Learned estimates of DFT results for possibly hypothetical materials (not first-principles results).

We ran ML-r²SCAN on monoclinic ZrAu6Sc (space group C2/m) and found that its ρ_0λ product is 17.4 ×10⁻¹⁶ Ω m².

We ran ML-r²SCAN on monoclinic La2Mg4Sn7Au12 (space group P2/m) and found that its ρ_0λ product is 19.6 ×10⁻¹⁶ Ω m².

When triclinic TaMn3 (space group P1) is calculated with ML-r²SCAN, the ρ_0λ product is 39.4 ×10⁻¹⁶ Ω m².

We ran ML-r²SCAN on orthorhombic Hf6Mg2CdGaBi3 (space group Cmmm) and found that its ρ_0λ product is 23.6 ×10⁻¹⁶ Ω m².

We ran ML-r²SCAN on monoclinic V8Ge2Te (space group C2/m) and found that its ρ_0λ product is 30.6 ×10⁻¹⁶ Ω m².

When orthorhombic YPt3Al5 (space group Pnma) is calculated with ML-r²SCAN, the ρ_0λ product is 17.4 ×10⁻¹⁶ Ω m².

We ran ML-r²SCAN on orthorhombic CeAg2Ge2 (space group Cmcm) and found that its ρ_0λ product is 22.2 ×10⁻¹⁶ Ω m².

When CeNb2Pt3 (space group P4/mmm) is calculated with ML-r²SCAN, the ρ_0λ product is 10.4 ×10⁻¹⁶ Ω m².